Surrogate-model predictions

Formula & Space group & System & Method & Remark & Result \\
\hline
wurtzite GaN & P63mc & substitutional Mo on the Ga site with the F-on-N substitution as its nearest neighbour & ML-predicted HSE06 & shallow levels aren't counted & transition level above valence band (+4/+3) 0.65 eV \\
rutile TiO2 & - & first-neighbour pair formed by F substituting for O and one O atom in an interstitial position & surrogate HSE06 & shallow levels aren't counted & ε(+1/-1) referenced to the valence band edge 1.77 eV \\
4H-SiC & P63mc & Ba on Si's site next to F on C's site & ML-predicted HSE06 & shallow levels aren't counted & E(0/-1) − E_VBM 2.12 eV \\
hexagonal BN & - & Be_B-Cu_i complex & ML-estimated HSE06 & shallow levels aren't counted & transition level above valence band (0/-2) 5.29 eV \\
polar orthorhombic HfO2 & - & Ni_Hf-Y_Hf complex & ML-predicted HSE06 & shallow levels aren't counted & ε(-2/-3) − E_V 1.85 eV \\
2H-WS2 & P63/mmc & Mg_W-Ti_W pair & ML-estimated HSE06 & shallow levels aren't counted & transition level for -2/-3 relative to the VBM 1.29 eV \\
Hf0.5Zr0.5O2 in hafnia's polar orthorhombic form, with Hf and Zr in alternate (001) planes & - & nearest-neighbor pair of phosphorus on the hafnium site and a Lu_Hf substitution & surrogate HSE06 & shallow levels aren't counted & transition level above valence band (0/-2) 4.41 eV \\
bixbyite In2O3 & Ia-3 & yttrium in place of one indium atom next to interstitial oxygen & ML-predicted HSE06 & shallow levels aren't counted & +2/+1 level, VBM-referenced 0.67 eV \\
α-Al2O3 & - & F_O substitution next to interstitial Al & ML-estimated HSE06 & shallow levels aren't counted & +2/0 level relative to the VBM 6.43 eV \\
wurtzite AlN & - & Zr on Al's site next to interstitial Al & ML-estimated HSE06 & shallow levels aren't counted & transition level above valence band (+4/+3) 2.38 eV \\
monoclinic ZrO2 & - & Ag_Zr-Sc_Zr pair & estimated HSE06 & shallow levels aren't counted & thermodynamic charge transition level (-2/-3) from the valence band 2.02 eV \\
zircon-type HfSiO4 & - & one Cl atom in an interstitial position with an interstitial F atom as its nearest neighbour & ML-estimated HSE06 & shallow levels aren't counted & E(+1/0) − E_VBM 1.44 eV \\
diamond cubic Si & Fd-3m & substitutional Al on the Si site directly beside the Ga-on-Si substitution & estimated HSE06 & shallow levels aren't counted & transition level above valence band (0/-1) 0.41 eV \\
low quartz (SiO2) & - & complex of an interstitial Li atom and a single Sc atom replacing Si at nearest-neighbour separation & surrogate HSE06 & shallow levels aren't counted & transition level above valence band (0/-2) 7.45 eV \\